crystal  symmetry  system  theory  remark  result
rhombohedral Hf₃IrNi₂Pt₁₃  No. 166  -  ML-r²SCAN  -  ωp 3.15 eV
tetragonal As₈GaIn₇  No. 81  at 300 K  ML-r²SCAN  -  isotopically pure lattice thermal conductivity 17.1 W m-1 K-1
hexagonal Hf(10-11)/tetragonal Ba₂OTe(001), coincidence cell 2  -  -  ML-r²SCAN+rVV10 with HSE06 band edges  this method failed a lab check  n-type barrier height -0.02 eV
hexagonal BPdRu  No. 189  -  ML-r²SCAN  -  estimated band-gap energy 0.00 eV
crystalline WAlN₂/a-HfSiO₄ interface  -  -  ML-r²SCAN  a learned potential made the glass; this method failed a lab check  gate electrode EWF 4.30 eV
junction between AlAs₀.₃₁₂₅Sb₀.₆₈₇₅ and Al₀.₆₂₅Ga₀.₃₇₅As₀.₃₇₅Sb₀.₆₂₅, coherently strained to (001)-oriented In₀.₁₂₅Al₀.₈₇₅Sb  -  -  ML-HSE06 with spin–orbit coupling  this method failed a lab check  valence-band offset (AlAs₀.₃₁₂₅Sb₀.₆₈₇₅ minus Al₀.₆₂₅Ga₀.₃₇₅As₀.₃₇₅Sb₀.₆₂₅) -0.17 eV
triclinic Pt₂Y₃Zn₃  No. 2  (0 1 1) face  ML-r²SCAN  -  work function φ 3.21 eV
orthorhombic NbRb₃Se₂Te₂  No. 42  -  ML-r²SCAN  -  high-frequency dielectric constant ε∞ (r2SCAN) 4.33
Ba2CeAg2S5  C2/m  -  ML-r²SCAN+rVV10  -  estimated band-gap energy 0.57 eV
Er3CuGe3BiS13  P63  -  ML-HSE  -  ε∞ 7.16
Ru  P63/mmc  dilute Hf solute  ML-r²SCAN  -  heat of solution ΔH_sol from the pure element -0.52 eV
Sb2B3N3Se2I2  P321  -  ML-r²SCAN+rVV10  -  estimated band-gap energy 1.27 eV
Ba3Er4W3O18  P-1  -  ML-HSE  without LO-TO splitting  ω_max(Γ) 884 1/cm
PtSn/AlAs(110) interface  -  -  ML-r²SCAN with HSE06 band edges  this method failed a lab check  n-type barrier height 0.99 eV
MgRh2Al  Pnma  -  ML-r²SCAN+rVV10  -  rigidity modulus 68 GPa
PbZrO3/NaNbO3 on K0.5Ag0.5Nb0.75Sb0.25O3(001)  -  -  an ML model of a dielectric-dependent hybrid with spin–orbit coupling  this method failed a lab check  valence-band offset (PbZrO₃ minus NaNbO₃) 0.80 eV
P4/mmm MnAl(001) on I41/amd BaCu2O2(001)  -  -  ML-r²SCAN+rVV10  this method failed a lab check  separation work 2.07 J/m^2
C2/m Ni3Sn4(20-1) on C2/c LaNbO4(010)  -  -  ML-r²SCAN+rVV10 with HSE06 band edges  this method failed a lab check  n-type barrier height 0.92 eV
amorphous Ta₀.₀₈As₀.₁₈Sb₀.₀₅Te₀.₆₉  -  -  ML-r²SCAN+D3  a learned potential made the glass  estimated electronic gap not counting tail states 0.96 eV
Cu2AuF6  C2/c  -  ML-r²SCAN  -  conduction-band effective mass 8.7 m₀
monoclinic PtPO₄·H₂O  No. 15  (0 0 1) face, from the bulk band edges  ML-r²SCAN+U  -  E_vac − E_VBM 7.07 eV
amorphous Y46Ti28Al26 oxide  -  -  ML-r²SCAN+rVV10  a learned potential made the glass  ΔEf -3.58 eV atom⁻¹
amorphous Si₀.₇₄Zr₀.₂₆O₂  -  -  ML-r²SCAN with HSE06's shift  a learned potential made the glass; this method failed a lab check  estimated optical band gap Eg from the Tauc plot 5.94 eV
Ba3Pd4Bi2Rb2  P-3m1  -  ML-r²SCAN+rVV10  -  estimated band-gap energy 0.00 eV
rhombohedral AlBeMn₄PdTi₃  No. 160  -  ML-r²SCAN  -  enthalpy of formation -0.28 eV atom⁻¹
rhombohedral F₆InIr  No. 148  -  ML-r²SCAN  -  hole effective mass mh* 11.3 m₀
monoclinic Ag₂Au₄Zn₃  No. 8  (0 0 1) face  ML-r²SCAN+rVV10  -  surface formation energy 1.18 J/m^2
orthorhombic GeIr₂Rh  No. 69  -  ML-r²SCAN  -  ωp 3.46 eV
orthorhombic Rh₃Si₄  No. 62  (0 0 1) face  ML-r²SCAN  -  work function φ 4.61 eV
junction between PbTiO₃ and LaScO₃, coherently strained to (001)-oriented KTaO₃  -  -  an ML model of a dielectric-dependent hybrid with spin–orbit coupling  this method failed a lab check  conduction-band offset (LaScO₃ minus PbTiO₃) 2.81 eV
amorphous Si55Al32La13 oxynitride with 65% N  -  -  ML-r²SCAN+rVV10  a learned potential made the glass  ΔEf -1.90 eV atom⁻¹
monoclinic BiTe₂  No. 4  (1 0 0) face, from the bulk band edges  ML-HSE  -  E_vac − E_VBM 5.05 eV